Estimates, from a fitted model

For each compound: ML-estimated heat conductivity [W/(m K)]; ML-estimated Debye temperature θ_D [K]; ML-estimated melting temperature [K]; ML-estimated volume per atom [Å³/atom]; ML-estimated enthalpy of formation from the elements [eV/atom]
SnFe₂Ta, 13.5, 346, 1779, 14.35, -0.13
SiSbCo₂, 17.6, 379, 1367, 13.79, -0.28
Mg₃Ba₂RbF₁₁, 1.58, 365, 1227, 14.44, -3.90
Sc₀.₂Yb₁.₈Ge₂O₇, 3.74, 453, 1987, 12.54, -2.86
CsSrO3, 0.99, 233, 1196, 19.08, -1.85
CdCo3C4O12, 3.02, 483, 1238, 10.10, -1.49
Ba₀.₃K₀.₇Fe₂As₂, 2.66, 266, 1391, 20.5, -0.44
AlCa₂Rb₂As₃, 1.28, 207, 1358, 30.4, -0.90
FeNaSe₂, 2.85, 193, 988, 24.5, -0.73
Ru₄MnAs₁₂, 4.60, 361, 1368, 17.61, -0.34
cubic Sr₃.₈Pr₀.₂Bi₃ (space group I4̄3d), 0.59, 160, 1583, 36.5, -1.00
hexagonal Zn₀.₉₅Fe₀.₀₅S (space group P6₃mc), 8.2, 338, 1788, 19.78, -1.02
Nb2PdS6, 13.0, 269, 1448, 18.96, -0.90
K₀.₉Na₀.₁ZnF₃, 4.02, 430, 1109, 13.28, -2.86
HgAgSeBr, 0.321, 108, 724, 27.9, -0.37
orthorhombic Mn₁.₉Cu₀.₁SiO₄ (space group Pnma), 3.25, 521, 1603, 11.53, -2.52
CoBaBr₄, 0.79, 150, 853, 30.9, -1.59
Cs3NaO2 (space group Ibam), 0.82, 139, 791, 27.1, -1.26
Zr0.8Ti0.2CoSb, 11.6, 394, 1857, 18.27, -0.76
Mg₂Si₀.₈₉Ge₀.₁₁, 4.62, 564, 1329, 21.4, -0.24
CuTiSc₂S₆, 1.44, 356, 1477, 19.13, -1.62
monoclinic KSbO₂ (space group C2/c), 2.05, 239, 958, 19.16, -1.67
LaSbTe2O, 1.19, 183, 1244, 27.0, -1.57
InTl₃S₃, 0.51, 133, 786, 27.4, -0.48